Machine-learning estimates, not calculations

Calculations on a complex of Ba on the Hf site and interstitial Mn (Ba_{Hf}–Mn_{i}) in monoclinic hafnium(IV) oxide (space group #14) with ML-predicted HSE06 yield an association energy (> 0 is attractive) for E_F at the CBM of -0.11 eV. With ML-estimated HSE06, we obtain for a complex of Cl on the As site and Fe on the Ga site (Cl_{As}–Fe_{Ga}) in ZB gallium monoarsenide (remark: shallow levels aren't counted) a transition level (+/-) above E_v of 1.27 eV. With ML-estimated HSE06, we obtain for Y on Al's site next to interstitial Al in wurtzite AlN (space group P63mc) an association energy (> 0 is attractive) for Y_{Al}[0] + Al_{i}[-] ⇌ (Y_{Al}-Al_{i})[-] of 0.88 eV. Calculations on a complex of a substitutional N impurity and interstitial Mn (N_{Ge}–Mn_{i}) in diamond-cubic germanium with ML-predicted HSE06 (remark: shallow levels aren't counted) yield a donor level (+/0) above E_v of 0.27 eV. With ML-estimated HSE06, we obtain for Ca on Zr's site next to Ga on Zr's site in HfZrO4 (space group Pc) (an ordered alloy) (remark: shallow levels aren't counted) an acceptor level (0/-) above E_v of 0.97 eV. With ML-estimated HSE06, we obtain for B on C's site next to Ta on Si's site in 4H-SiC (space group P63mc) (remark: shallow levels aren't counted) a donor level (+/0) above E_v of 0.17 eV. With estimated HSE06, we obtain for a complex of C on the O site and interstitial H (C_{O}–H_{i}) in α-quartz germanium(IV) oxide an association energy (> 0 is attractive) for C_{O}[0] + H_{i}[+] ⇌ (C_{O}-H_{i})[+] of 0.66 eV. With estimated HSE06, we obtain for diffusion of the Hf_{C}-Vac_{C} complex in carbon (space group #227) (diamond-cubic, 1+ charge state) a migration barrier of 9.17 eV. With estimated r2SCAN, we obtain for interstitial S (S_{i}) diffusion in yttrium(III) fluoride (space group #62) (orthorhombic, 2+ charge state) a migration barrier of 1.23 eV. With estimated HSE06, we obtain for a complex of a substitutional Pd impurity and interstitial Be (Pd_{Si}–Be_{i}) in diamond cubic elemental silicon (remark: shallow levels aren't counted) a double donor level (2+/+) above E_v of 0.16 eV. With ML-estimated HSE06, we obtain for a complex of C on the O site and interstitial K (C_{O}–K_{i}) in bixbyite diindium trioxide (space group #206) an association energy (> 0 is attractive) for Fermi level at the host's own trapped hole's level of -1.76 eV. With ML-estimated HSE06, we obtain for a complex of C on the O site and Ga on the Al site (C_{O}–Ga_{Al}) in theta-aluminum(III) oxide an association energy (> 0 is attractive) for E_F at the CBM of 0.53 eV. With surrogate HSE06, we obtain for a complex of Al on the Ga site and interstitial Cu (Al_{Ga}–Cu_{i}) in wurtzite gallium mononitride (remark: shallow levels aren't counted) a transition level (+/-) below E_c of 0.07 eV. Calculations on S on As's site next to interstitial Cu in zinc-blende AlAs (space group F-43m) with surrogate HSE06 (remark: shallow levels aren't counted) yield a transition level (2+/0) above E_v of 1.37 eV. With estimated r2SCAN, we obtain for diffusion of the La_{Si}-Vac_{Si} complex in nickel monosilicide (space group #62) (orthorhombic) a migration barrier of 2.22 eV. With ML-HSE06, we obtain for a complex of Bi on the Si site and interstitial H (Bi_{Si}–H_{i}) in zincblende Si0.5Ge0.5 (chemically ordered alloy) an association energy (> 0 is attractive) for Bi_{Si}[+] + H_{i}[+] ⇌ (Bi_{Si}-H_{i})[2+] of -0.23 eV. Calculations on interstitial Br (Br_{i}) diffusion in tin(II) oxide (space group #129) (tetragonal, 3+ charge state) with surrogate r2SCAN yield a migration barrier of 1.06 eV. With estimated r2SCAN, we obtain for Pd migration by the interstitial mechanism in ZrSiO4 (space group I41/amd) (zircon-type, charge +3) a migration barrier of 0.86 eV. Calculations on Be on Zr's site next to Cl on O's site in monoclinic ZrO2 (space group P21/c) with ML-HSE06 yield an association energy (> 0 is attractive) for neutral defects of 5.44 eV. Calculations on a complex of Se on the O site and Sn on the Si site (Se_{O}–Sn_{Si}) in sinoite (disilicon dinitride oxide) with estimated HSE06 (remark: shallow levels aren't counted) yield a triple donor level (3+/2+) above E_v of 0.21 eV. With ML-estimated HSE06, we obtain for a complex of Ga on the Zn site and interstitial Ni (Ga_{Zn}–Ni_{i}) in wurtzite zinc monoxide (space group #186) an association energy (> 0 is attractive) for E_F at the VBM of -1.23 eV. With ML-predicted HSE06, we obtain for a complex of a Ga-on-Zn antisite and Na on the Ga site (Ga_{Zn}–Na_{Ga}) in indium gallium zinc oxide (space group #10) (chemically ordered alloy) an association energy (> 0 is attractive) for neutral defects of 2.76 eV. With ML-predicted r2SCAN, we obtain for diffusion of the S_{P}-Vac_{P} complex in indium monophosphide (space group #216) (zinc-blende, 2- charge state) a migration barrier of 2.35 eV. Calculations on a complex of C on the O site and interstitial F (C_{O}–F_{i}) in monoclinic gallium sesquioxide with ML-predicted HSE06 (remark: shallow levels aren't counted) yield a transition level (4+/3+) above E_v of 1.01 eV. Calculations on a complex of interstitial C and interstitial H (C_{i}–H_{i}) in β-trisilicon tetranitride with ML-estimated HSE06 yield an association energy (> 0 is attractive) for E_F at the CBM of -0.25 eV. With surrogate HSE06, we obtain for interstitial Te (Te_{i}) diffusion in lanthanum sesquioxide (space group #164) (hexagonal, 2+ charge state) a migration barrier of 1.12 eV. Calculations on interstitial Pd (Pd_{i}) diffusion in lanthanum aluminium oxide (space group #167) (rhombohedral, 2+ charge state) with ML-estimated r2SCAN yield a migration barrier of 2.28 eV. Calculations on Si on O's site next to interstitial Li in alpha-quartz SiO2 (space group P3221) with surrogate HSE06 (remark: shallow levels aren't counted) yield a double donor level (2+/+) above E_v of 1.84 eV. Calculations on S migration by the interstitial mechanism in Y2O3 (space group Ia-3) (bixbyite, charge 0) with ML-HSE06 yield a migration barrier of 1.34 eV. Calculations on Si migration by the vacancy mechanism in ZnS (space group F-43m) (zinc-blende, on Zn's site, paired with a vacancy of Zn, charge 0) with ML-estimated r2SCAN yield a migration barrier of 2.06 eV.